Output of a DFT surrogate for possibly hypothetical materials (not simulated directly):

[ML-HSE06 on a learned potential's paths] hexagonal MgSe (space group P6_3mc, #186), vacancy-mediated Mg self-diffusion, ion charge: 2, path: the easiest: migration energy ΔE_m = 0.75 eV
[ML-HSE06 on a learned potential's paths] Th2In6Se4S9 (space group P-6), S migration by the vacancy mechanism, charge: -2, path: the easiest: migration energy ΔE_m = 0.98 eV
[ML-HSE06 on a learned potential's paths] orthorhombic Sr3ZrSe5 (space group Fmmm, #69), Sr hopping between interstitial positions, ion charge: 2, path: the easiest: migration energy ΔE_m = 0.75 eV
[ML-r2SCAN on a learned potential's paths] YNi4B2 (space group P42/mnm), Y migration by the vacancy mechanism, path: the easiest: migration energy ΔE_m = 1.89 eV
[ML-r2SCAN on a learned potential's paths] monoclinic Bi2NbO4Cl3 (space group P2_1/m, #11), Nb hopping between interstitial positions, ion charge: 2, path: the easiest: migration energy ΔE_m = 1.64 eV
[ML-HSE06 on a learned potential's paths] orthorhombic Ba2ZrO4 (space group Pbam, #55), vacancy-mediated O self-diffusion, ion charge: -2, path: the easiest: migration energy ΔE_m = 0.40 eV
[ML-r2SCAN+U on a learned potential's paths] trigonal CeCrF6 (space group P312, #149), vacancy-mediated Ce self-diffusion, ion charge: 2, path: the easiest: migration energy ΔE_m = 2.44 eV
[ML-HSE06 on a learned potential's paths] monoclinic LaScO3 (space group C2/c, #15), vacancy-mediated O self-diffusion, ion charge: -2, path: the easiest: migration energy ΔE_m = 0.46 eV
[ML-HSE06 on a learned potential's paths] orthorhombic Sr3(BH4)3(BO3) (space group Cmc2_1, #36), Sr hopping between interstitial positions, ion charge: 2, path: the easiest: migration energy ΔE_m = 1.95 eV
[ML-HSE06 on a learned potential's paths] SrWO4 (space group F-43m), Sr migration by the vacancy mechanism, charge: 2, path: the easiest: migration energy ΔE_m = 1.00 eV
[ML-r2SCAN on a learned potential's paths] cubic Ni11W5 (space group Pm-3m, #221), vacancy-mediated Ni self-diffusion, path: the easiest: migration energy ΔE_m = 1.17 eV
[ML-HSE06 on a learned potential's paths] hexagonal Y2W3O12 (space group P-62m, #189), vacancy-mediated Y self-diffusion, ion charge: 3, path: the easiest: migration energy ΔE_m = 2.13 eV